Estimates for ideal, clean interfaces

Task: estimate the surrogate r²SCAN+rVV10 result for Cu(100) (Fm-3m) on Mg<sub>3</sub>NF<sub>3</sub>(100) (Pm-3m) (remark: this method failed a lab check: work of separation).
Answer: work of separation 1.2 J m-2

Task: estimate the surrogate r²SCAN+rVV10 result for Fe<sub>3</sub>Si(110) (Fm-3m) on Zr<sub>5</sub>Ge<sub>3</sub>(10-10) (P6<sub>3</sub>/mcm).
Answer: work of separation 3.6 J m-2

Q: What does surrogate r²SCAN+rVV10 give for TiH<sub>2</sub>(101) (I4/mmm) on LaBr<sub>3</sub>(11-20) (P6<sub>3</sub>/m) (remark: this method failed a lab check: work of separation)?
A: The work of separation is 0.3 J m-2.

Q: What does surrogate r²SCAN+rVV10 give for TmIn<sub>3</sub>(100) (Pm-3m) on Pt(111) (Fm-3m)?
A: The work of separation is 4 J m-2.

Q: What does surrogate r²SCAN+rVV10 give for I-42d CuInSe2(110) on P4/nmm BiOI(001)?
A: The work of separation is 0.2 J m-2.

Task: estimate the surrogate r²SCAN+rVV10 result for Ge(110) (Fd-3m) on LaOF(100) (P4/nmm).
Answer: work of separation 1.3 J m-2

Task: estimate the surrogate r²SCAN+rVV10 result for V<sub>3</sub>Sb(100) (Pm-3n) on TaC(100) (Fm-3m).
Answer: work of separation 2.9 J m-2

Task: estimate the surrogate r²SCAN+rVV10 result for Ta<sub>2</sub>AlC(0001) (P6<sub>3</sub>/mmc) on W<sub>2</sub>B(211) (I4/mcm).
Answer: work of separation 6.1 J m-2

Task: estimate the surrogate r²SCAN+rVV10 result for Fe<sub>3</sub>O<sub>4</sub>(111) (Fd-3m) on Ca(111) (Fm-3m).
Answer: work of separation 2.9 J m-2

Task: estimate the surrogate r²SCAN+rVV10 result for Ti<sub>3</sub>Se<sub>4</sub>(10-10) (P6<sub>3</sub>/m) on PrH<sub>2</sub>(110) (Fm-3m).
Answer: work of separation 1.4 J m-2

Task: estimate the surrogate r²SCAN+rVV10 result for TiO(001) (C2/m) on ZrO<sub>2</sub>(110) (Fm-3m) (remark: this method failed a lab check: work of separation).
Answer: work of separation 2.6 J m-2

Task: estimate the surrogate r²SCAN+rVV10 result for Fm-3m Cu(111) on F-43m CdTe(100) (remark: this method failed a lab check: work of separation).
Answer: work of separation 1.1 J m-2

Q: What does surrogate r²SCAN+rVV10 give for InTe(100) (Fm-3m) on PtGeSe(010) (Pca2<sub>1</sub>) (remark: this method failed a lab check: work of separation)?
A: The work of separation is 0.7 J m-2.

Task: estimate the surrogate r²SCAN+rVV10 result for P6/mmm ScB2(11-20) on R-3m Ti5Al2C3(0001).
Answer: work of separation 4.2 J m-2

Q: What does surrogate r²SCAN+rVV10 give for KTaO<sub>3</sub>(110) with an In(101) overlayer (remark: this method failed a lab check: a work of adhesion's change between two substrates)?
A: The work of separation is 0.6 J m-2.

Q: What does surrogate r²SCAN+rVV10 give for Os(10-11) (P6<sub>3</sub>/mmc) on Na<sub>3</sub>Sb(0001) (P6<sub>3</sub>/mmc) (remark: this method failed a lab check: work of separation)?
A: The work of separation is 1.5 J m-2.

Q: What does surrogate r²SCAN+rVV10 give for R-3m CaCN2(01-12) on I-42m Ag2ZnSnS4(001)?
A: The work of separation is 0.5 J m-2.

Q: What does surrogate r²SCAN+rVV10 give for I4/mmm TiAl3(101) on Fd-3m LuIr2(111)?
A: The work of separation is 4.5 J m-2.

Q: What does surrogate r²SCAN+rVV10 give for Al<sub>2</sub>SiO<sub>5</sub>(001) with a Ba(110) overlayer (remark: this method failed a lab check: a work of adhesion's change between two substrates)?
A: The work of separation is 1.4 J m-2.

Task: estimate the surrogate r²SCAN+rVV10 result for V<sub>5</sub>Si<sub>3</sub>(110) (I4/mcm) on Ca<sub>3</sub>SnO(100) (Pm-3m) (remark: this method failed a lab check: work of separation).
Answer: work of separation 1.6 J m-2

Task: estimate the surrogate r²SCAN+rVV10 result for Au(110) (Fm-3m) on BN(0001) (P6<sub>3</sub>/mmc) (remark: this method failed a lab check: work of separation).
Answer: work of separation 0.5 J m-2

Task: estimate the surrogate r²SCAN+rVV10 result for NiSi<sub>2</sub>(110) (Fm-3m) on ScRh<sub>3</sub>(110) (Pm-3m).
Answer: work of separation 4.4 J m-2

Q: What does surrogate r²SCAN+rVV10 give for RbLuO<sub>2</sub>(0001) (R-3m) on Na<sub>2</sub>S<sub>5</sub>(110) (Pnma)?
A: The work of separation is 0.4 J m-2.

Q: What does surrogate r²SCAN+rVV10 give for Ni<sub>3</sub>P(110) (I-4) on NiS(11-20) (R3m)?
A: The work of separation is 1.8 J m-2.